Estimates, from a fitted model

material=Ag2TaTiScO7, property=ML-estimated relative permittivity, value=46.9